Estimates for ideal, clean interfaces

{"formula": "rhombohedral antimony(01-15)/titanium dioxide (100) (P4_2/mnm)", "xc": "ML-predicted r2SCAN+rVV10", "remark": "this method failed a lab check: work of separation", "interface separation energy [J/m2]": 0.26}
{"formula": "Fm-3m InTe(110) on P2/c Lu2WO6(001)", "xc": "ML-predicted r2SCAN+rVV10", "remark": "this method failed a lab check: work of separation", "interface separation energy [J/m2]": 0.78}
{"formula": "cubic scandium monosulfide (100)/cubic vanadium(100)", "xc": "ML-predicted r2SCAN+rVV10", "interface separation energy [J/m2]": 2.16}
{"formula": "I4/mcm Cr5B3(112) on P63/mmc AuSn(0001)", "xc": "ML-predicted r2SCAN+rVV10", "interface separation energy [J/m2]": 3.31}
{"formula": "F-43m AlAs(100) on P4/nmm LaOF(001)", "xc": "ML-predicted r2SCAN+rVV10", "interface separation energy [J/m2]": 1.23}
{"formula": "orthorhombic Ru5Si3(110)/cubic platinum(110)", "xc": "ML-predicted r2SCAN+rVV10", "interface separation energy [J/m2]": 5.15}
{"formula": "hexagonal ruthenium(10-10)/tetragonal pentatantalum trisilicide (110)", "xc": "ML-predicted r2SCAN+rVV10", "interface separation energy [J/m2]": 5.46}
{"formula": "Fm-3m VH2(110) on C2/c Cu6Sn5(100)", "xc": "ML-predicted r2SCAN+rVV10", "interface separation energy [J/m2]": 1.84}
{"formula": "cubic SrMg(111)/cubic YbIn(111)", "xc": "ML-predicted r2SCAN+rVV10", "interface separation energy [J/m2]": 2.01}
{"formula": "rhombohedral bismuth(0001)/orthorhombic thorium diselenide (001)", "xc": "ML-predicted r2SCAN+rVV10", "remark": "this method failed a lab check: work of separation", "interface separation energy [J/m2]": 0.63}
{"formula": "hexagonal tantalum diboride (0001)/tetragonal titanium trialuminide (001)", "xc": "ML-predicted r2SCAN+rVV10", "interface separation energy [J/m2]": 5.07}
{"formula": "hexagonal Zr3Al3C5(0001)/orthorhombic Ti3B4(001)", "xc": "ML-predicted r2SCAN+rVV10", "interface separation energy [J/m2]": 3.51}